Ga0.375In0.625As/In0.5625Al0.4375As0.75Sb0.25 heterojunction (substrate: InP(001)); ML-HSE06+SOC (remark: this method failed a lab check); hole barrier from In0.625Ga0.375As into In0.5625Al0.4375As0.75Sb0.25: -0.13 eV
orthorhombic Rb2BaZn3Pd3F21 [#62]; ML-DFT-r2SCAN; E_form: -2.34 eV per atom
monoclinic Rb2Ag4Te3Se3O6 [#9]; ML-r2SCAN+rVV10 (remark: without LO-TO splitting); top zone-centre optical mode: 724 cm-1
glassy Ta20.4Al6.2Hf4.3O69; ML-DFT-r2SCAN (remark: a learned potential made the glass); εs: 15.6
Li(110)/rock salt-type KBr(110) interface; ML-r2SCAN+rVV10 with HSE06 band edges; Schottky barrier to the conduction band: 0.85 eV
amorphous SiO2/HfO2 stack with a layer of bismuth oxide at a cation areal density of 10.9×10¹⁴ cm⁻²; ML-DFT-r2SCAN (remark: a learned potential made the glass; this method failed a lab check; the HfO2 is largely crystalline); ΔVth: -0.719 V
glassy gallium-germanium-arsenic-selenium (14 at.% Ga, 11 at.% Ge, 7 at.% As and 68 at.% Se); ML-r2SCAN+rVV10 (remark: a learned potential made the glass); density (d): 4.40 g/cm³
CsYMnTe3 [Cmcm]; ML-r2SCAN+rVV10; hole effective mass: 1.14 mₑ
amorphous Al57Ta25Ti18 oxide; ML-DFT-r2SCAN (remark: a learned potential made the glass); εs: 13.7
orthorhombic Cu6Zn5Al [#65]; ML-DFT-r2SCAN; resistivity ρ at 300 K: 4.8 μΩ·cm
tetragonal Li2MgHfO4 [#119]; ML-DFT-r2SCAN; predicted band gap: 4.26 eV
InP0.75As0.25/Al0.375In0.625Sb heterojunction (substrate: GaSb(001)); ML-HSE06+SOC (remark: this method failed a lab check); hole barrier from InAs0.25P0.75 into In0.625Al0.375Sb: -0.81 eV